ML-DFT-r2SCAN predicts that a-Al₀.₅₂Ca₀.₂₄B₀.₁₆Si₀.₀₈O₁.₄₂ (remark: a learned potential made the glass) has a static relative permittivity of 8.
ML-r²SCAN, quasi-harmonic to first order gives HfZrPt₂S₈ in I4/mmm a r2SCAN-calculated average linear thermal expansivity at T = 300 K of 7 ×10⁻⁶ K⁻¹.
ML-r²SCAN+rVV10 gives a-Nb₀.₇₆Y₀.₁₄Ti₀.₁O₂.₃₁ (remark: a learned potential made the glass) a Young's modulus (Y) of 78 GPa.
ML-r²SCAN+rVV10 gives Cu₂SnSiSe₂O₂(100) surface in C2 a surface energy σ of 0.4 J/m^2.